# Output of a DFT surrogate for real and hypothetical materials

With ML-r2SCAN+rVV10 and r2SCAN, we obtain for Cs4PbCl6 (R-3c) a total infrared intensity of 1274 km/mol. With ML-r2SCAN meta-GGA, we obtain for Sm3ScO6 (P1, triclinic) a total infrared intensity of 9338 km/mol. With ML-r2SCAN+rVV10 and r2SCAN, we obtain for Sr5As4 (Cmce, orthorhombic) a total infrared intensity of 2061 km/mol. Calculations on BaMn4O8 (C2/m, monoclinic) with ML-r2SCAN+U and HSE06 yield a total infrared intensity of 9522 km/mol.